Estimates, from a fitted model

For each compound: ML-estimated highest Raman-active frequency [cm⁻¹]; ML-estimated Debye temperature θ_D [K]; ML-estimated fusion temperature [K]
SrReH$_9$ = 2100, 317, 671
V$_3$AgO$_8$ = 980, 384, 1092
TiHf0.47Zr0.53O4 = 810, 519, 2113
Sr$_2$NbP$_3$ = 420, 290, 1660
Sc$_2$Cr$_3$O$_{12}$ = 1000, 354, 1234
Ge6Br4O2 = 630, 182, 644
Ca$_3$Ho$_2$Pb$_3$O$_{12}$ = 620, 376, 1926
Rb0.4Ag0.6F = 300, 191, 802